Within ML-hybrid DFT (HSE06), Na2AlF5 [Pnma] is found to have a predicted band gap of 9.44 eV.
Within ML-DD-RSH-CAM with spin-orbit coupling, Na5Al5Zn4Hg6Te20 [P-1] is found to have a predicted band gap of 1.83 eV.
Within ML-GW (G₀W₀@r2SCAN), CdIr2Se4 [C2/m] is found to have a predicted band gap of 0.70 eV.
Within ML-HSEsol, KIn27P27I [R3] is found to have a predicted band gap of 1.32 eV.